- glassy (MgO)0.754(Li2O)0.093(SiO2)0.153: ML-r2SCAN with HSE06's shift (remark: a learned potential made the glass; this method failed a lab check) estimated optical band gap (Tauc) 4.76 eV
- amorphous Zn84S16 oxide: ML-r2SCAN with HSE06's shift (remark: a learned potential made the glass; this method failed a lab check) estimated optical band gap (Tauc) 3.03 eV
- glassy (Al2O3)0.57(La2O3)0.299(HfO2)0.131: ML-r2SCAN with HSE06's shift (remark: a learned potential made the glass; this method failed a lab check) estimated optical band gap (Tauc) 5.92 eV
- amorphous Ge26Sb21As8Se45: ML-r2SCAN with HSE06's shift (remark: a learned potential made the glass; this method failed a lab check) estimated optical band gap (Tauc) 0.84 eV
- glassy Sb22Te34Se44: ML-r2SCAN with HSE06's shift (remark: a learned potential made the glass; this method failed a lab check) estimated optical band gap (Tauc) 0.80 eV
- glassy (SnO2)0.77(GeO2)0.14(WO3)0.09: ML-r2SCAN with HSE06's shift (remark: a learned potential made the glass; this method failed a lab check) estimated optical band gap (Tauc) 2.87 eV
- amorphous As4Se96: ML-r2SCAN with HSE06's shift (remark: a learned potential made the glass; this method failed a lab check) estimated optical band gap (Tauc) 1.48 eV
- glassy (HfO2)0.83(Ta2O5)0.17: ML-r2SCAN with HSE06's shift (remark: a learned potential made the glass; this method failed a lab check) estimated optical band gap (Tauc) 4.94 eV